Estimates, from a fitted model

# ML-estimated band gap energy [electron volts]; ML-estimated bulk modulus K [GPa]; ML-estimated thermal conductivity k [W/(m K)]; ML-estimated Debye temperature Θ_D [K]; ML-estimated heat of formation [eV/at.]
Al0.8In0.2As | 2.15, 71, 12.4, 348, -0.53
Zr2MnSe1.5S0.5N2 | 1.81, 110, 4.29, 355, -1.54
Zn0.365Ga0.3851In0.0679S | 3.25, 56, 2.90, 306, -0.94
K3RbGe3Se8 | 2.22, 16, 0.72, 159, -0.87
Al2B3Ga3O14Sr2 | 5.38, 90, 2.82, 456, -2.89
CdGa4Sb4Se | 0.80, 57, 4.79, 243, -0.29
Se6SiTl8 | 1.07, 20, 0.349, 106, -0.40
Nb0.01Mo0.99S2 | 1.85, 54, 78, 308, -1.00
Ag3Ga3GeSe8 | 1.87, 42, 0.54, 200, -0.49
F2HfO3Sr2 | 5.56, 100, 2.39, 368, -3.85
O0.04S0.96 | 2.67, 9, 1.78, 182, -0.06
Hg3Ag2S4 | 1.78, 33, 0.466, 139, -0.21
Eu0.2Sr0.8S | 2.49, 56, 2.81, 292, -2.45
Cu4Ge3Se2Te6 | 0.52, 48, 1.55, 212, -0.19
Cs19H19Hg7C4N4O19 | 2.90, 17, 0.63, 136, -1.08
RbPr(TeO3)2 | 3.51, 39, 1.11, 244, -2.02
orthorhombic EuN9Ti6 (Cmcm) | 0.85, 230, 4.94, 654, -1.58
C5H6ZnN2O6 | 3.77, 20, 2.01, 323, -0.72
orthorhombic Se4SnSrZn (Fdd2) | 2.13, 33, 0.81, 205, -1.08
Bi2Cu2GeSe6 | 0.82, 41, 0.70, 189, -0.33
Ca1.5Sr0.5Si | 1.30, 39, 1.71, 334, -0.54
As0.25N0.75Cl3 | 3.14, 7.5, 1.19, 156, -0.10
Cs2Sm3GaPtS8 | 2.03, 49, 0.81, 229, -1.72
InLi3O6Rh2 | 2.17, 120, 4.02, 445, -1.65